Estimates, from a fitted model

For each compound: ML-estimated out-of-plane lattice constant [nm]; ML-estimated thermal conductivity λ [W/mK]; ML-estimated highest phonon frequency ω_max [cm^-1]; ML-estimated formation enthalpy [eV atom⁻¹]; ML-estimated melting point [K]
tetragonal EuLi<sub>3</sub>F<sub>6</sub> (space group I4/mmm), 1.112 3.03 552 -3.56 1095
NbPTe (space group P4/nmm), 0.557 10.3 400 -0.65 1577
trigonal Ba<sub>2</sub>MgSb<sub>2</sub> (space group P-3m1), 0.773 1.00 221 -1.07 1428
tetragonal TiBaP<sub>2</sub> (space group P4/nmm), 0.923 2.76 396 -1.21 1808
Ba2Ga2Se5 (space group P-3m1), 1.025 0.79 295 -1.51 1308
DyB4Rh6 (space group P-6m2), 0.4182 17.2 605 -0.58 1979
rhombohedral CoBi<sub>2</sub>Se<sub>4</sub> (space group R-3m), 2.799 1.08 207 -0.34 1000
hexagonal SmZnSn<sub>0.4</sub>Pb<sub>0.6</sub> (space group P6<sub>3</sub>/mmc), 0.968 7.3 194 -0.60 1420
rhombohedral Cs<sub>6</sub>Li<sub>2</sub>TiH<sub>24</sub>W<sub>6</sub>O<sub>36</sub> (space group R-3m), 1.164 0.95 2546 -1.72 731
rhombohedral NiVO<sub>2</sub> (space group R-3m), 1.538 7.5 627 -1.86 1854
hexagonal Hf<sub>5</sub>Sb<sub>3</sub> (space group P6<sub>3</sub>/mcm), 0.636 3.89 218 -0.68 2170
hexagonal NiSiH<sub>24</sub>Cu<sub>6</sub>N<sub>6</sub>Cl<sub>6</sub> (space group P6<sub>3</sub>22), 0.939 1.33 2550 -0.46 545
BaFe2Ge2 (space group I4/mmm), 1.375 2.09 274 -0.34 1375
rhombohedral Hf<sub>7</sub>Sr<sub>2</sub>O<sub>16</sub> (space group R-3), 1.705 2.74 792 -3.80 2611
Ti3.0144Ni0.1256Al0.804Si0.056 (space group P63/mmc), 0.594 4.40 344 -0.29 1629
LaPd2 (space group P63/mmc), 0.745 21.7 194 -0.85 1594
TiMnPO (space group P4/nmm), 0.852 5.00 544 -1.78 1748
rhombohedral Nb<sub>0.38</sub>Ta<sub>0.62</sub>S<sub>2</sub> (space group R3m), 1.800 10.6 405 -1.20 1625
tetragonal Co<sub>11</sub>TiSm (space group I4/mmm), 0.595 16.4 331 -0.12 1538
hexagonal DyMn<sub>6</sub>Sr<sub>0.85</sub>Ge<sub>5.15</sub> (space group P6/mmm), 0.913 2.60 314 -0.39 1521
tetragonal TiSiP (space group P4/nmm), 0.851 26.2 420 -0.84 1763
rhombohedral Sr<sub>2</sub>PI (space group R-3m), 2.805 1.67 232 -1.63 1676
Sb3Rh8 (space group R3), 0.751 11.9 246 -0.36 1624
tetragonal SnNb<sub>5</sub>Sb<sub>2</sub> (space group I4/mcm), 0.590 7.9 276 -0.38 2015
hexagonal GaZn<sub>3</sub>N<sub>3</sub> (space group P6<sub>3</sub>/mmc), 1.353 8.5 672 -0.30 1534
rhombohedral Ni<sub>4</sub>Sr<sub>3</sub> (space group R-3), 1.327 14.4 249 -0.10 1001
rhombohedral RbSe<sub>2</sub>O<sub>6</sub> (space group R-3m), 1.399 1.40 933 -1.03 621
NaGaS2 (space group I-42d), 0.852 4.02 378 -1.16 1183
Fe2PtF6 (space group P-3m1), 0.599 3.41 536 -2.07 1132
tetragonal Pb<sub>2</sub>Hg<sub>2</sub>CuBr<sub>3</sub>O<sub>2</sub> (space group I4<sub>1</sub>/acd), 1.369 0.446 530 -0.82 789
hexagonal BaNd<sub>0.25</sub>Al<sub>0.75</sub>GaO<sub>4</sub> (space group P6<sub>3</sub>22), 0.897 2.10 868 -3.02 1975
rhombohedral InMn<sub>2</sub>AsO<sub>6</sub> (space group R-3), 1.166 3.91 770 -1.88 1618